Surrogate-model predictions for real and hypothetical materials (not calculations):

According to ML-r2SCAN, a dilute Hf impurity in Sn (space group Fd-3m) has a heat of solution with respect to the pure elemental solute of 2.01 eV.

At the ML-r2SCAN level, a neutral S vacancy in LiSrTaS4 (space group Imma) (S-rich) shows a defect formation enthalpy ΔHf of 2.69 eV.

According to ML-HSE06, Cs8Cd9Te15 (space group Cm) has an estimated band gap of 1.60 eV.

According to an ML model of a learned potential, a-Te0.38Se0.62 has a mass density (ρ) of 4.88 g/cc.